About these data: all values are estimated by a machine-learned model of the named method and are neither calculated nor measured. Some random noise has been added.

Within the ML-DFT-HSE06 approximation, the binding energy (positive if they attract) (between neutral defects) for interstitial C next to interstitial Pd in tetragonal SrTiO3 (I4/mcm) takes the value 2.9 eV.
Q: What is the ML-DFT-r2SCAN solute segregation energy (energy with the dopant at its preferred interface site less that with it in the semiconductor) for ScIn3 on silicon (001) with an extra Ni atom between lattice sites at the interface (remark: an idealized interface)? A: -1.2 eV.
For the segregation energy (minimum dopant energy over interface sites minus its energy within the semiconductor) for Lu5Si3 on silicon (001) with Zn at a site normally held by Si at the interface (remark: an idealized interface), the ML-DFT-r2SCAN value is about -2.25 eV.
In this work, the relaxed separation work (lower of the values for leaving the impurity on the film or on the substrate) for the tungsten (110)/rock salt-type titanium nitride (001) junction incorporating S at a coverage of 0.19 ML (remark: not checked against measurements) at the ML-DFT-r2SCAN level is 0.51 J/m^2.
Note that the ML-DFT-r2SCAN relaxed adhesion energy (work per area to split the interface, minimized over which surface keeps the impurity) for a layer of platinum (111) on a substrate of zirconia (001) (tetragonal zirconia type) with 7.7 atoms/nm² of Zr sandwiched between them (remark: not checked against measurements) is 1.87 J/m^2.
What does ML-DFT-r2SCAN give for the interface segregation energy (referenced to the dopant inside the semiconductor, negative if the best interface site attracts it) of Al on the Ge sublattice at the germanium (111) face beneath a layer of Pt2Ge (remark: an idealized interface)? -1.56 eV.
Note that the ML-r²SCAN+rVV10 relaxed work of separation for palladium (111) on indium oxide (11-20) (corundum type) with F at 6.5 atoms per nm² where the two meet (remark: this method failed a lab check: a work of adhesion's change between two substrates) is 1.80 J/m^2.
We report the ML-DFT-r2SCAN film-substrate work of separation (including relaxation, with the impurity remaining on the surface where it is more stable) for tantalum nitride (110) (rock salt type) covered first with Cr at 1/2 monolayer coverage and then with tungsten (110) (remark: not checked against measurements) as 5.3 J/m^2.
We consider nickel monoaluminide (110) deposited over 8.8 atoms of S per square nanometre on N-terminated ε-Fe2N-type ditantalum nitride (-12-11) (remark: this method has passed no lab check, and failed one on pairs that react), for which the ML-r²SCAN+rVV10 interfacial work of separation (both surfaces relaxed, impurity retained by the one that binds it more strongly) is 1.4 J/m^2.
The ML-DFT-r2SCAN dopant segregation energy (best interface site relative to the semiconductor interior, negative if the interface is preferred) for P on the Si sublattice at an interface site in the lutetium/silicon (001) stack (remark: an idealized interface) is about -1.3 eV.
ML-DFT-HSE06 | the iron-ruthenium pair (Fe_{Si}–Ru_{i}) in zinc-blende SiGe (F-43m, ordered alloy) | binding energy (positive if they attract) (between neutral defects) | 1.8 eV
Applied to a vacancy of O next to N on O's site in cubic Sc2O3 (Ia-3), ML-DFT-HSE06 gives the binding energy (positive if they attract) (between neutral defects) as about 2.77 eV.
This section concerns the Co_i defect at the interface that silicon (001) forms with Pt3Ga (remark: an idealized interface), whose segregation energy per atom (most stable interface position minus a position inside the semiconductor) in ML-DFT-r2SCAN is -1.45 eV.
We consider substitutional Cr paired with substitutional Pd in diamond (C), for which the ML-DFT-HSE06 association energy (> 0 is attractive) for neutral pair from neutral constituents is about 2.43 eV.
Entry for P on O's site next to Zr on Si's site in HfSiO4 (I41/amd): ML-DFT-HSE06 binding energy of the complex (neutral pair from neutral constituents, isolated defects minus complex) = 0.34 eV.
This section concerns substitutional Pd on the Ti site neighboring the W interstitial (Pd_{Ti}–W_{i}) in rutile titanium dioxide, whose association energy (neutral defects, isolated defects minus complex) in ML-DFT-HSE06 is 4.54 eV.
